Properties predicted by machine learning:

Compound & Space group & Method & ε$_{2}$^inter(0.75 eV) \\
\hline
Y2NbSn3 & Fmmm & ML-r²SCAN & 33 \\
intermetallic Ni$_{6}$IrPd & P4/mmm, no. 123 & ML-r²SCAN & 59 \\
intermetallic La$_{6}$Cu$_{5}$Au & P3m1, no. 156 & ML-r²SCAN & 50 \\
Sc$_{2}$N$_{4}$SnSb$_{3}$ & P$\bar{4}$m2, no. 115 & ML-r²SCAN & 11 \\
Co15RhBP15 & Cm & ML-r²SCAN & 24 \\
Mg6Ga2Mn & C2/m & ML-r²SCAN & 80 \\
intermetallic Mg$_{2}$Pd$_{2}$Sn & P4/mbm, no. 127 & ML-r²SCAN & 62 \\
RhPt2Au2 & Imm2 & ML-r²SCAN & 84 \\
Ca2Ni4TeP3 & P4mm & ML-r²SCAN & 26 \\
niobium arsenide NbAs & P$\bar{6}$m2, no. 187 & ML-r²SCAN & 22 \\
Sc5CuIn3 & P63/mcm & ML-r²SCAN & 47 \\
Ba3Pd4Si4 & C2/m & ML-r²SCAN & 37 \\
La$_{5}$Zr$_{13}$Zn$_{2}$CoRu$_{3}$ & Amm2, no. 38 & ML-r²SCAN & 65 \\
intermetallic TaW$_{4}$ & I4/m, no. 87 & ML-r²SCAN & 29 \\
intermetallic PrCuPdRh & Pmmn, no. 59 & ML-r²SCAN & 22 \\
intermetallic SrPd$_{2}$In$_{5}$ & Immm, no. 71 & ML-r²SCAN & 43 \\
Ba2Al3ZnPd10 & Immm & ML-r²SCAN & 36 \\
intermetallic La$_{4}$Rh$_{2}$Ga & Cc, no. 9 & ML-r²SCAN & 54 \\
intermetallic Pd$_{2}$Co$_{5}$In & Pbam, no. 55 & ML-r²SCAN & 66 \\
niobium platinum aluminum nitride Nb$_{3}$PtAl$_{2}$N & Fd$\bar{3}$m, no. 227 & ML-r²SCAN & 54 \\
intermetallic La$_{12}$YScIn$_{4}$ & P$\bar{1}$, no. 2 & ML-r²SCAN & 63 \\
intermetallic Hf$_{2}$Zn$_{2}$In & Cmmm, no. 65 & ML-r²SCAN & 35 \\
VNbSi & I4/mmm & ML-r²SCAN & 50 \\
intermetallic Ca$_{2}$InAl$_{2}$ & C2/m, no. 12 & ML-r²SCAN & 26 \\